README: all listed values are machine-learned estimates of what the stated method would give and should not be cited as calculations or measurements. Some random noise has been added.

According to ML-estimated r²SCAN, the relaxed separation work (lower of the values for leaving the impurity on the film or on the substrate) for Ti-ended Ti5Si3(0001) coated with Sr(001), with an amount of Cr equivalent to 1.25 ML at the boundary (remark: not checked against measurements) equals 1.7 J m⁻².
At the ML-estimated HSE06 level, the interstitial trapping energy (energy before capture minus energy after, neutral charge states throughout) for silicon containing the C_i defect attached to a complex of one vacancy and four Ga on adjoining lattice sites is 3.79 eV.
ML-estimated HSE06 predicts the binding energy (positive if they attract) (between neutral defects) for the complex formed by a S vacancy and a substitutional Se impurity at the S site in zinc-blende ZnS (F$\bar{4}$3m) to be 0.7 eV.
If you need the binding energy Eb (neutral defects, energy cost of separating the pair) for an interstitial W atom adjacent to an interstitial H atom in bromellite (beryllium oxide), ML-estimated HSE06 gives 1.6 eV.
The ML-estimated HSE06 capture energy (drop in energy on adding one neutral interstitial to the neutral cluster) for a single Zn interstitial attached to the BiV complex in Si is 4.1 eV.
Result for a complex of a titanium-on-cerium substitution and a hydrogen interstitial defect in ceria (cerium(IV) oxide), ML-estimated HSE06 level, pair binding energy for neutral defects (positive if bound): 2.0 eV.
The entry for one C atom in an interstitial position at the buried interface of Mg-covered SiGe(001) (remark: an idealized interface) records the ML-estimated r²SCAN segregation energy per atom (most stable interface position minus a position inside the semiconductor) as -2.1 eV.
Result for an interface holding Cl at an areal density of 12.1 nm^-2 between Pd(111) and Hf-ended SrHfO3(101) (remark: this method failed a lab check: a work of adhesion's change between two substrates), ML-estimated r2SCAN+rVV10 level, film-substrate work of separation (including relaxation, with the impurity remaining on the surface where it is more stable): 0.7 J m⁻².
Note on Pt(001) in contact with Li-ended LiAlO2(101) across an interface containing Mn at a dose of 3.2e14 cm^-2 (remark: this method failed a lab check: a work of adhesion's change between two substrates): work of adhesion (energy per area to part the interface into relaxed surfaces, leaving the impurity where the energy is lower) with ML-estimated r2SCAN+rVV10 is about 2.0 J m⁻².
With the ML-estimated HSE06 functional, the binding energy (positive if they attract) (between neutral defects) for Fe on Ge's site next to Mn on Si's site in zinc-blende SiGe (F-43m, an ordered alloy) works out to 1.6 eV.
The predicted binding energy of the complex for neutral pair from neutral constituents (positive if bound) for the Ta-Ag pair (Ta(Si)–Ag(Ge)) in zinc-blende Si0.5Ge0.5 (alloy with ordered site occupancy), using ML-estimated HSE06, is about 1.9 eV.
